Surrogate-model predictions

Q: What does estimated r2SCAN+rVV10 give for P63/mmc Ti3Al(0001) on Pnna BiNbO4(100) (remark: this method failed a lab check: work of separation)?
A: The ideal work of separation (W$_{sep}$) is 3.3 J/m2.